# Output of a DFT surrogate for possibly hypothetical materials

We ran ML-r²SCAN on orthorhombic YPdGa₄ [No. 63] and found that its bulk resistivity at room temperature is 26.8 micro-ohm cm.
We ran ML-PBEsol on cubic EuSi₁₃ [No. 226] and found that its bulk resistivity at room temperature is 53 micro-ohm cm.
We ran ML-PBEsol on NdPt2B2C [I4/mmm] and found that its bulk resistivity at room temperature is 31.4 micro-ohm cm.
When tetragonal CaZr₂Ir₂ [No. 139] is calculated with ML-r²SCAN, the bulk resistivity at room temperature is 30.6 micro-ohm cm.
When tetragonal Sc₄Fe₂TaWOs₈ [No. 123] is calculated with ML-r²SCAN, the bulk resistivity at room temperature is 13.9 micro-ohm cm.
When orthorhombic Ba₃LuCu₁₂Sb₄O₂₀ [No. 17] is calculated with ML-r²SCAN, the bulk resistivity at room temperature is 72 micro-ohm cm.
When tetragonal BaMo₂O₆ [No. 123] is calculated with ML-PBEsol, the bulk resistivity at room temperature is 16.0 micro-ohm cm.
We ran ML-PBEsol with spin–orbit coupling on monoclinic MnGa₂CuRh₇ [No. 10] and found that its bulk resistivity at room temperature is 45.7 micro-ohm cm.
We ran ML-PBEsol on orthorhombic BiPtTe [No. 31] and found that its bulk resistivity at room temperature is 30.2 micro-ohm cm.
When Au2InBi [Pmmn] is calculated with ML-r²SCAN, the bulk resistivity at room temperature is 20.0 micro-ohm cm.
We ran ML-PBEsol on Mg10Zr3Ti2Zn5 [P42/mmc] and found that its bulk resistivity at room temperature is 63 micro-ohm cm.
We ran ML-PBEsol on Sn6As5 [Cmce] and found that its bulk resistivity at room temperature is 35.6 micro-ohm cm.